Machine-learning estimates, not calculations

ErNiSb (110) [F-43m]/PbTe (110) [Fm-3m] by ML-r2SCAN+rVV10 → work of separation 1.7 J/m^2
TaGe2 (10-10) [P6222]/ZrS (001) [P4/nmm] by ML-r2SCAN+rVV10 → work of separation 1.4 J/m^2
WB2 (0001) [P63/mmc]/V2AlC (0001) [P63/mmc] by ML-r2SCAN+rVV10 → work of separation 6.6 J/m^2
P6/mmm VB2(10-12) on C2/m TaAs2(20-1) by ML-r2SCAN+rVV10 → work of separation 3 J/m^2
Bi2O2Te (112) [I4/mmm]/NaErS2 (0001) [R-3m] by ML-r2SCAN+rVV10 → work of separation 0.6 J/m^2
VN (100) [Fm-3m]/CrB (010) [Cmcm] by ML-r2SCAN+rVV10 → work of separation 5.6 J/m^2
Rh(111) on TiO2(001) (anatase structure) by ML-r2SCAN+rVV10 (remark: this method failed a lab check: a work of adhesion's change between two substrates) → work of separation 1.5 J/m^2
ThRh3 (111) [Pm-3m]/Pt (111) [Fm-3m] by ML-r2SCAN+rVV10 → work of separation 4 J/m^2
CdSnAs2 (100) [I-42d]/CuGaO2 (01-12) [R-3m] by ML-r2SCAN+rVV10 → work of separation 0.6 J/m^2
Ta2Te3 (20-1) [C2/m]/MgPd (110) [Pm-3m] by ML-r2SCAN+rVV10 → work of separation 1 J/m^2
Fd-3m ZrMo2(100) on Fm-3m KF(100) by ML-r2SCAN+rVV10 (remark: this method failed a lab check: work of separation) → work of separation 0.9 J/m^2
PbBr2 (001) [Pnma]/RbTmS2 (0001) [R-3m] by ML-r2SCAN+rVV10 → work of separation 0.3 J/m^2
Cs2PtCl6 (100) [Fm-3m]/BiVO4 (010) [Pbcn] by ML-r2SCAN+rVV10 → work of separation 0.2 J/m^2
I4/mmm TiH2(101) on P63/mmc Ta4AlC3(0001) by ML-r2SCAN+rVV10 → work of separation 4.2 J/m^2
ScAs (100) [Fm-3m]/BeO2H2 (011) [P212121] by ML-r2SCAN+rVV10 (remark: this method failed a lab check: work of separation) → work of separation 0.6 J/m^2
P-3m1 Sc2C(10-10) on P-3m1 Co2AlSi2(0001) by ML-r2SCAN+rVV10 → work of separation 3 J/m^2
Cu (100) [Fm-3m]/Co2Si (101) [Pnma] by ML-r2SCAN+rVV10 → work of separation 3.6 J/m^2
NiAl (110) [Pm-3m]/Ga2Te5 (121) [I4/m] by ML-r2SCAN+rVV10 (remark: this method failed a lab check: work of separation) → work of separation 1.3 J/m^2
SnO2-terminated BaSnO3 (001) covered by AgMg (110) by ML-r2SCAN+rVV10 (remark: this method failed a lab check: a work of adhesion's change between two substrates) → work of separation 2.1 J/m^2
YSb (100) [Fm-3m]/SrZrN2 (10-14) [R-3m] by ML-r2SCAN+rVV10 (remark: this method failed a lab check: work of separation) → work of separation 0.8 J/m^2
BaPd (010) [Cmcm]/ScPtSb (100) [F-43m] by ML-r2SCAN+rVV10 (remark: this method failed a lab check: work of separation) → work of separation 1.5 J/m^2
Pnma SnS(100) on Cmcm CaSO4(100) by ML-r2SCAN+rVV10 → work of separation 0.3 J/m^2
B (11-20) [R-3m]/HfS3 (001) [P21/m] by ML-r2SCAN+rVV10 → work of separation 1.7 J/m^2
Cu (100) [Fm-3m]/KF (100) [Fm-3m] by ML-r2SCAN+rVV10 (remark: this method failed a lab check: work of separation) → work of separation 0.3 J/m^2